Learned estimates of DFT results for possibly hypothetical materials (not calculations):

We ran ML-r2SCAN meta-GGA on Ca1 Ge1 In2 N4 [Cmcm] and found that its bulk elastic modulus is 147 GPa.

When Al6 As25 B9 Mo5 [P3] is calculated with ML-r2SCAN+rVV10, the average LTC at 300 K excluding isotope scattering, from r2SCAN Boltzmann transport calculations is 30.6 W/m·K.

When Br9 Ca5 Cl3 Hg1 [P1̄] is calculated with ML-r2SCAN+rVV10, the mh* is 3.8 m0.

When As2 O7 Ti1 [Fdd2] is calculated with ML-r2SCAN+U+rVV10, the formation energy per atom is -1.91 eV/atom.

We ran ML-RPBE on the (101) facet of Hg3 Sb1 Se4 [I4̄2m] and found that its ΔE_F (RPBE) is 0.22 eV.

When NaTaWN4 [Pc] is calculated with ML-r2SCAN meta-GGA, the bulk elastic modulus is 85 GPa.

We ran ML-r2SCAN+rVV10 on Ho4 Se3 [R3̄m] and found that its formation energy per atom is -1.74 eV/atom.

We ran ML-r2SCAN meta-GGA on SrTaGa4Co5Po3 [P4/mmm] (remark: without LO-TO splitting) and found that its maximum zone-center phonon frequency (no LO-TO splitting) is 297 cm-1.

When 66Nb₂O₅-34Al₂O₃ glass (mol%) is calculated with ML-r2SCAN meta-GGA (remark: a learned potential made the glass), the ε(0) is 16.2.

We ran ML-r2SCAN meta-GGA on a pair of Y_Si and Si_Y antisite defects in Si1 Y1 [Cmcm] (charge: 0) and found that its formation energy of a close antisite pair is 5.56 eV.

When NaFe(SeO₄)F·2H₂O [P2₁/m] is calculated with ML-r2SCAN+U, the shear modulus μ is 18.6 GPa.

When substitutional titanium on the scandium site (TiSc) in Ba1 O10 Sc2 Si3 [P2₁/m] is calculated with ML-HSE06 hybrid DFT (remark: further charges may be stable), the (+1/0) CTL above the VBM is 3.74 eV.

When 75TeO₂-21.9Al₂O₃-3.1La₂O₃ glass (mol%) is calculated with ML-r2SCAN meta-GGA (remark: a learned potential made the glass), the predicted E_gap (incl. tail states) is 2.63 eV.

When Gd5 Mn2 O10 Zn3 [R3m] is calculated with ML-DFT (PBEsol), the ε∞ is 6.45.

When the Pt(110)/PtTe₂ monolayer contact is calculated with ML-r2SCAN+rVV10 with HSE06 band edges (remark: this method failed a lab check), the Schottky barrier to the conduction band is 1.02 eV.

We ran ML-r2SCAN meta-GGA on a crystalline VAuC₂ electrode on amorphous HfO₂, interfacial oxygen 2 nm⁻² (remark: a learned potential made the glass; this method failed a lab check) and found that its WF_eff is 4.44 eV.

When the Pb₂OClF(001) (Cmme)/Ag₂MoO₄(110) (Fd3̄m) interface is calculated with ML-r2SCAN+rVV10 with HSE06 band edges, the valence band offset ΔEv (positive if lower in Ag₂MoO₄) is -0.53 eV.

We ran ML-r2SCAN+rVV10 on the HfN(100)/WSi₂N₄ monolayer contact and found that its energy per unit area to separate the interface into unrelaxed slabs is 0.70 J/m2.

When a β-Al₁.₅In₀.₂₅Ga₀.₂₅O₃/β-Al₁.₂₅Ga₀.₇₅O₃ heterostructure on a (001) β-Ga₂O₃ substrate is calculated with an ML model of a dielectric-dependent hybrid + SOC (remark: this method failed a lab check), the valence band offset ΔEv (positive if lower in β-Al₁.₂₅Ga₀.₇₅O₃) is -0.09 eV.

We ran ML-r2SCAN meta-GGA on Ta3Ga2Sn2 [C2/m] and found that its formation energy per atom is -0.04 eV/atom.

We ran ML-r2SCAN meta-GGA on Ru3Al2Sn [Cmmm] and found that its bulk elastic modulus is 215 GPa.

When 71.6SiO₂-13.6Y₂O₃-14.8ZrO₂ glass (mol%) is calculated with ML-r2SCAN+rVV10 (remark: a learned potential made the glass), the Young modulus is 83 GPa.

When Ag2 O6 S3 [P4̄2m] is calculated with ML-r2SCAN+rVV10, the mh* is 2.70 m0.

When amorphous Zr49Sn51 is calculated with ML-r2SCAN meta-GGA (remark: a learned potential made the glass), the ε(0) is 18.1.